Values estimated by a neural network for real and hypothetical materials (not calculations).

Q: What does ML-r2SCAN+rVV10 with HSE06 band edges give for α-Al(111)/monoclinic CaGa4O7(110) (remark: this method failed a lab check)?
A: The electron barrier is 0.32 eV.

Task: estimate the ML-DFT-r2SCAN result for a-Co18Hf57Mo8W17 (remark: a learned potential made the glass).
Answer: formation energy 0.07 eV/atom

Q: What does ML-r2SCAN with HSE06 band edges give for boron-site beryllium (Be_B) in hexagonal magnesium boron nitride (growth conditions most conducive to defect formation) (remark: further charges may be stable)?
A: The formation energy with Fermi level in mid gap is 1.28 eV.

Q: What does ML-r2SCAN+rVV10 give for non-crystalline As51P23Se26 (remark: a learned potential made the glass)?
A: The formation energy is 0.09 eV/atom.

Q: What does ML-r2SCAN+rVV10 with HSE06 band edges give for oxygen-site nitrogen (N_O) in Rb2AgNbO4 (Fddd) (remark: further charges may be stable)?
A: The transition level above valence band (0/-1) is 1.94 eV.

Q: What does ML-DFT-HSE06 give for Na9Cd2Ge2AsP6 (C2)?
A: The electronic permittivity is 6.97.

Q: What does ML-r2SCAN+rVV10 with HSE06 band edges give for I4/mmm CaO2(001) on Pm-3m SrTiO3(100)?
A: The valence offset (film less substrate) is 0.34 eV.

Q: What does ML-DFT-r2SCAN give for Ra2YO3Br (P212121)?
A: The mean electron mass is 0.42 m_e.

Q: What does ML-r2SCAN+U and HSE06 give for Ti5Sn5O14 (P1)?
A: The electronic permittivity is 6.27.

Task: estimate the ML-r2SCAN+rVV10 result for NaAc3GeTe3 (Pm-3m).
Answer: energy of formation -1.54 eV/atom

Q: What does ML-DFT-HSE06 give for tellurium-site nitrogen (N_Te) in Ge8Te7Se (R3m) (remark: further charges may be stable)?
A: The transition level above valence band (0/-1) is 0.00 eV.

Q: What does ML-DFT-r2SCAN give for calcium pyroarsenate (P41212) (300 K)?
A: The isotopically pure lattice thermal conductivity is 2.13 W/(m K).

Q: What does ML-r2SCAN+rVV10 give for non-crystalline Zr0.52Si0.48O2 (remark: a learned potential made the glass)?
A: The formation energy is -3.29 eV/atom.

Task: estimate the ML model of the study of a defect (r2SCAN+rVV10, against HSE06's band edges) result for the magnesium interstitial (Mg_i) in CsLi2Bi (R-3m) (remark: further charges may be stable).
Answer: defect's formation energy in mid-gap, under the growth that favours it 1.27 eV

Task: estimate the ML-r2SCAN with HSE06 band edges result for oxygen-site bromine (Br_O) in Ba2HgO3 (Imm2) (growth conditions most conducive to defect formation) (remark: further charges may be stable).
Answer: formation energy with Fermi level in mid gap 1.34 eV

Task: estimate the ML-DFT-r2SCAN result for CuAg2GeP2 (R3m).
Answer: plasma frequency 4.22 eV